Machine-learning estimates, not calculations

Crystal & Theory & Remark & Work of separation [J/m²] \\
\hline
monoclinic Pd$_7$Se$_2$(001) with a cubic YH$_2$(110) overlayer & surrogate r2SCAN+rVV10 & - & 2.8 \\
RuAl(110) bonded to LaScO$_3$(100) & surrogate r2SCAN+rVV10 & this method failed a lab check: a work of adhesion's change between two substrates & 1.6 \\
rhombohedral KLaTe$_2$(10$\bar{1}$4) with a cubic CaSe(100) overlayer & surrogate r2SCAN+rVV10 & - & 0.4 \\
rhombohedral Bi(0001) with a trigonal Sc$_2$C(01$\bar{1}$1) overlayer & surrogate r2SCAN+rVV10 & - & 0.9 \\
Pm-3m ScPt3(111) on Pm-3m SrHg(100) & surrogate r2SCAN+rVV10 & - & 2.5 \\
hexagonal YSi$_2$(10$\bar{1}$1) with a tetragonal Pd$_4$Se(100) overlayer & surrogate r2SCAN+rVV10 & - & 3.6 \\
Imm2 Cu2SnTe3(010) on Pm-3m RuAl(111) & surrogate r2SCAN+rVV10 & - & 2.7 \\
Au(001) on In2O3(0001) (corundum structure) & surrogate r2SCAN+rVV10 & this method failed a lab check: a work of adhesion's change between two substrates & 1.1 \\
tetragonal Cu$_2$ZnGeTe$_4$(001) with a tetragonal Mo$_2$N(001) overlayer & surrogate r2SCAN+rVV10 & this method failed a lab check: work of separation & 2 \\
orthorhombic In$_4$Te$_3$(010) with a cubic BP(110) overlayer & surrogate r2SCAN+rVV10 & - & 0.7 \\
Pnnm Zr2Se(010) on Fm-3m GeTe(111) & surrogate r2SCAN+rVV10 & this method failed a lab check: work of separation & 1.9 \\
orthorhombic Ag$_2$O$_3$(010) with a cubic ScRh$_3$(100) overlayer & surrogate r2SCAN+rVV10 & this method failed a lab check: work of separation & 8.4 \\